Output of a DFT surrogate for known or invented materials (not simulated directly):

Calculations on amorphous Ni53Ba27Al20 oxide with ML-r²SCAN+rVV10 (remark: a learned potential made the glass) yield a volumetric mass density of 5.02 g/cm^3.

Calculations on amorphous In₂O₃-Ga₂O₃-HfO₂ (21.4 mol% HfO₂ and 12.5 mol% Ga₂O₃, balance In₂O₃) with ML-r²SCAN+rVV10 (remark: a learned potential made the glass) yield a volumetric mass density of 7.04 g/cm^3.

With ML-r²SCAN+rVV10, we obtain for amorphous S₆₁Si₂₄Te₁₅ (remark: a learned potential made the glass) a volumetric mass density of 2.59 g/cm^3.

Calculations on amorphous B₂₆Co₃₈Fe₃₆ with ML-r2SCAN (remark: a learned potential made the glass) yield a volumetric mass density of 7.71 g/cm^3.

With ML-r²SCAN+rVV10, we obtain for amorphous Ge₅₁Si₁₅Te₃₄ (remark: a learned potential made the glass) a volumetric mass density of 5.03 g/cm^3.

With ML-r²SCAN+rVV10, we obtain for amorphous Ga₁₁Sb₅₈Sn₃₁ (remark: a learned potential made the glass) a volumetric mass density of 6.11 g/cm^3.

Calculations on amorphous W53Ni21P18B8 with ML-r2SCAN (remark: a learned potential made the glass) yield a volumetric mass density of 14.30 g/cm^3.

Calculations on amorphous In₂O₃-TiO₂-ZrO₂ (28.4 mol% TiO₂ and 22.4 mol% ZrO₂, balance In₂O₃) with ML-r²SCAN+rVV10 (remark: a learned potential made the glass) yield a volumetric mass density of 6.15 g/cm^3.